Machine-learning estimates, not calculations

Ga(010)/Na₂O(111) (antifluorite structure) was studied in ML-r²SCAN+rVV10 (remark: this method failed a lab check: a work of adhesion's change between two substrates), where its work of interfacial separation per unit area equals 0.75 J/m^2. TiIr₃(111)/Lu(0001) was studied in ML-r²SCAN+rVV10, where its interface separation energy equals 4.57 J/m^2. Within ML-r²SCAN+rVV10, Li₂Te(111)/Cu₂HgGeS₄(001) is found to have an interface separation energy of 0.47 J/m^2. Within ML-r²SCAN+rVV10, Fm-3m CaS(100) on R-3m Ba2PCl(10-14) is found to have an interface separation energy of 0.52 J/m^2. MnAs(101̄0)/LaGaO₃(001) was studied in ML-r²SCAN+rVV10 (remark: this method failed a lab check: work of separation), where its interface separation energy equals 1.14 J/m^2. Within ML-r²SCAN+rVV10, InS(101)/PbSe(110) is found to have an interface separation energy of 0.5 J/m^2. Within ML-r²SCAN+rVV10, BaPd(010)/Ca₂Ge(100) (remark: this method failed a lab check: work of separation) is found to have an interface separation energy of 1.06 J/m^2. Within ML-r²SCAN+rVV10, HgIn(011̄2)/BaO₂(001) (remark: this method failed a lab check: work of separation) is found to have an interface separation energy of 0.58 J/m^2. Within ML-r²SCAN+rVV10, Pbcn W2C(010) on Cmcm ScSi(001) is found to have an interface separation energy of 3.4 J/m^2. Within ML-r²SCAN+rVV10, cubic TaN(100)/ScPt(111) is found to have an interface separation energy of 2.12 J/m^2. Within ML-r²SCAN+rVV10, Fm-3m TaC(100) on P6/mmm TiB2(10-12) is found to have an interface separation energy of 3.38 J/m^2. Within ML-r²SCAN+rVV10, Ti₅Si₃(101̄0)/CaPtO₃(110) (remark: this method failed a lab check: work of separation) is found to have an interface separation energy of 5.93 J/m^2. Within ML-r²SCAN+rVV10, Fm-3m ZrB12(111) on P-3m1 La2O3(0001) (remark: this method failed a lab check: work of separation) is found to have an interface separation energy of 1.92 J/m^2. Pna21 MgSiN2(010) on P3121 AlPO4(10-10) was studied in ML-r²SCAN+rVV10, where its interface separation energy equals 1.37 J/m^2. Within ML-r²SCAN+rVV10, TiN(100)/NaBr(100) (remark: this method failed a lab check: work of separation) is found to have an interface separation energy of 0.42 J/m^2. TiRe(110)/rhombohedral LaAlO₃(101̄4) was studied in ML-r²SCAN+rVV10 (remark: this method failed a lab check: work of separation), where its interface separation energy equals 2.04 J/m^2.